Approximate values: calculated results with some random noise added.

The approximate r²SCAN functional places the binding energy (positive if they attract) (Mg_Al(-1) + Si_Al(-1) → Mg_Al–Si_Al(-2)) for Mg on Al's site next to Si on Al's site in α-Al2O3 (R-3c) at -0.12 eV.
For S for Si in the film (site 10, with 5 Ti and 3 Si as neighbours) at a contact of amorphous Ti0.50Si0.50 on Si, wide sample 6, we find the approximate HSE06 + SOC shift of the electron barrier to be about 0.08 eV.
Entry for the GeSe/HgI2 vdW heterojunction (remark: this method failed a lab check: barrier for holes): approximate r2SCAN+rVV10 with HSE06 band edges hole barrier from the lower sheet into the upper = -1.12 eV.
The shift of the electron barrier for the arsenic dopant replacing silicon at site 1 of atomic plane 2 (coordinated by 4 Si) at the interface between silicon and amorphous Co0.50Si0.50, sample 2, according to approximate r2SCAN (VASP, relaxed), is -0.37 eV.
The predicted migration barrier (along [0 0 1]) for C migration by the interstitial mechanism in HfO2 (Pca21, polar orthorhombic, charge +4), using approximate HSE, is 0.41 eV.
What does approximate HSE give for the binding energy (positive if they attract) (between neutral defects) of Y on Hf's site next to Zr on Hf's site in monoclinic HfO2 (P21/c)? about -0.3 eV.
With exchange and correlation described by approximate HSE, the migration barrier (along [0 0 1]) for migration of the zinc interstitial in orthorhombic Si2N2O (Cmc21, charge state +2) is about 0.65 eV.
The short answer is that the approximate HSE binding energy (positive if they attract) (between neutral defects) for a fluorine substitutional on oxygen next to an indium substitutional on tin in cassiterite (SnO2) is about 3.06 eV.
The entry for a Σ5(210) grain boundary in Ir with substitutional S at the loose site records the approximate r2SCAN (VASP, on a learned potential's structure, coarse mesh, spin orbit: True) segregation energy per defect as -1.86 eV.
If you need the transition level below conduction band (+3/+1) for the oxygen vacancy next to hydrogen in an interstitial position in bixbyite Y2O3 (remark: the atom fills the vacancy), approximate HSE gives about 3.37 eV.
Density functional theory with approximate HSE puts the binding energy (positive if they attract) (Hf_Ge(+1) + v_Ge(0) → Hf_Ge–v_Ge(+1)) for a hafnium substitutional on germanium next to the germanium vacancy in hexagonal GeO2 (remark: the host may rearrange around Hf_Ge–v_Ge(+1); v_Ge can rearrange into a lower defect) at about 2.06 eV.
